Approximate values: calculated results with some random noise added.

For a nitrogen-for-oxygen substitution complexed with a magnesium-for-zirconium substitution (N_O–Mg_Zr) in monoclinic zirconia (P2₁/c, No. 14) (remark: Mg_Zr–N_O(+5) has rearranged away from the named sites; Mg_Zr–N_O(+5) may not be converged), the charge-state transition level (+3/+5) under the CBM at the approximate HSE06 level of theory is about 4.14 eV.
Next is a boron monovacancy complexed with antisite nitrogen on the boron sublattice (V_B–N_B) in hexagonal boron nitride, where approximate HSE06 puts the charge-state transition level (0/+1) under the CBM at 3.44 eV.
The short answer is that the approximate HSE06 charge-state transition level (-2/-1) under the CBM for a gallium monovacancy complexed with an oxygen-for-nitrogen substitution (V_Ga–O_N) in wurtzite gallium nitride (P6₃mc, No. 186) is 0.91 eV.
In this work, the charge-state transition level (0/+2) under the CBM for a zirconium-for-lanthanum substitution complexed with a hafnium-for-lanthanum substitution (Zr_La–Hf_La) in hexagonal lanthanum oxide (P3̄m1, No. 164) at the approximate HSE06 level is about 0.81 eV.
